Surrogate-model predictions

We ran surrogate r²SCAN+rVV10 on tetragonal hafnium oxide (101) grown on monoclinic HgCdO2 (100) and found that its work of separation (WoS) is 1.69 J/m2.
We ran surrogate r²SCAN+rVV10 on orthorhombic cobalt monoboride (210) grown on cubic silver chloride (110) (remark: this method failed a lab check: work of separation) and found that its work of separation (WoS) is 1.32 J/m2.
When I4/mcm Co2B(101) on Pnma NiGe(101) is calculated with surrogate r²SCAN+rVV10, the work of separation (WoS) is 3.93 J/m2.
We ran surrogate r²SCAN+rVV10 on Fm-3m KCl(100) on I4/m CsAgO(110) and found that its work of separation (WoS) is 0.25 J/m2.
We ran surrogate r²SCAN+rVV10 on P4/mmm MnIr(112) on Pm-3m TmIn3(110) and found that its work of separation (WoS) is 3.03 J/m2.
When monoclinic zirconium tritelluride (001) grown on tetragonal diplatinum silicide (100) is calculated with surrogate r²SCAN+rVV10, the work of separation (WoS) is 1.45 J/m2.
We ran surrogate r²SCAN+rVV10 on tetragonal strontium hydride bromide (001) grown on rhombohedral Ge4As2Te7 (0001) and found that its work of separation (WoS) is 0.2 J/m2.
When tetragonal tungsten disilicide (001) grown on titanium disilicide (010) [Cmcm] is calculated with surrogate r²SCAN+rVV10, the work of separation (WoS) is 3.54 J/m2.
When a film of molybdenum (110) on zinc metatitanate (10−14) is calculated with surrogate r²SCAN+rVV10 (remark: this method failed a lab check: a work of adhesion's change between two substrates), the interfacial cleavage energy is 2.14 J/m2.
We ran surrogate r²SCAN+rVV10 on cubic TmTl (111) grown on cubic vanadium nitride (100) and found that its work of separation (WoS) is 1.85 J/m2.
We ran surrogate r²SCAN+rVV10 on Fm-3m CoSi2(110) on Cmcm ZrGe2(001) and found that its work of separation (WoS) is 2.52 J/m2.
When tetragonal FeNi (101) grown on hexagonal gallium nitride (10-10) is calculated with surrogate r²SCAN+rVV10 (remark: this method failed a lab check: work of separation), the work of separation (WoS) is 2.43 J/m2.